These notes report only estimates from a machine-learned model of what the named methods would give, not calculations or measurements. Some random noise has been added.

Estimated pairing energy for neutral defects (energy released on pairing) for a vacancy–calcium defect pair (V_Ge–Ca_Ge) in diamond-cubic germanium (Fd-3m) (ML-estimated HSE06): 2.7 eV.
This section concerns the complex formed by substitutional As on the O site and a Na interstitial defect in monoclinic ordered Hf0.5Zr0.5O2 (Pc, ordered arrangement of the alloy atoms), whose E_bind (neutral pair from neutral constituents, positive means attraction) in ML-estimated HSE06 is 3.17 eV.
At the ML-estimated HSE06 level, the defect-pair binding energy (all species neutral, positive for attraction) for a single phosphorus atom replacing S and the scandium-on-W substitution in adjacent positions in the ML WS2 lattice is 0.55 eV.
We consider the F_O–Zn_Sc pair in cubic Sc₂O₃ (Ia3̄), for which the ML-estimated HSE06 association energy for neutral defects (energy cost of separating the pair) is 4.57 eV.
[ML-estimated r2SCAN] The dopant segregation energy (best interface site relative to the semiconductor interior, negative if the interface is preferred) for a single chlorine interstitial at the interface between Os and Ge(111) (remark: an idealized interface) is -2.6 eV.
The ML-estimated HSE06 prediction for the binding energy (positive if they attract) (between neutral defects) of B on Ge's site next to Ru on Si's site in zinc-blende SiGe (F-43m, an ordered alloy) is about 0.23 eV.
Evaluating the interfacial segregation energy (energy at the preferred interface site, taking the semiconductor interior as zero) for substitutional magnesium where Y2In meets SiGe(001) (remark: an idealized interface) with ML-estimated r2SCAN gives about -2.6 eV.
We report the ML-estimated HSE06 binding energy of the complex (> 0 is attractive) for neutral pair from neutral constituents for Zn on Ge's site next to interstitial H in zinc-blende SiGe (F-43m, an ordered alloy) as 1.9 eV.
The ML-estimated r2SCAN functional places the dopant segregation energy for an interstitial palladium atom at the interface of YSi (CrB type) on Ge(001) (remark: an idealized interface) at -1.6 eV.
Turning to a single vanadium interstitial placed at the Ni2Ga3-on-Si(110) interface (remark: an idealized interface), the ML-estimated r2SCAN segregation energy (energy change on moving the dopant from inside the semiconductor to its most stable interface site) amounts to -1.6 eV.
ML-estimated r2SCAN puts the energy of segregation (dopant at the optimal interface site minus dopant in the semiconductor) for one hydrogen atom in an interstitial position in the interfacial region of Ti/SiGe(001) (remark: an idealized interface) at about -1.2 eV.
If you need the interstitial detachment energy (cost of moving the added interstitial far from the cluster, all species neutral) for an interstitial tungsten atom attached to the vacancy-centred Se2V cluster in diamond-cubic Ge (Fd-3m), ML-estimated HSE06 gives 2.2 eV.
